Surrogate-model predictions for known or invented materials (not calculations):

We ran ML-r2SCAN+rVV10 shifted to the HSE06 gap on H4O5Se (#14) and found that its onset of direct absorption at 10 per μm is 7.29 eV. We ran ML-r2SCAN on BiGd5AsO10F (#12) and found that its predicted band gap with spin-orbit coupling is 2.82 eV. We ran ML-r2SCAN on Mo2Cu3Fe2V (#186) and found that its resistivity times mean free path is 18.2 ×10⁻¹⁶ Ω m². When ZnNi2WO6 (Fddd) is calculated with ML-r2SCAN+U shifted to the HSE06 gap, the predicted onset above band gap is 0.192 eV. When AlGaCdTe3S (#1) is calculated with ML-r2SCAN+rVV10, the distance to the next valence band is 0.078 eV. We ran ML-r2SCAN on V2Ti2Mg2La2B (#139) and found that its unscreened plasma energy of free electrons is 2.32 eV. When AuCuPd4Ni2 (#123) is calculated with ML-r2SCAN, the interband ε2 (3 eV) is 10.0. We ran ML-r2SCAN on Al2SnS4 (#66) (T = 300 K) and found that its median speed (heat carriers) is 2.39 km/s.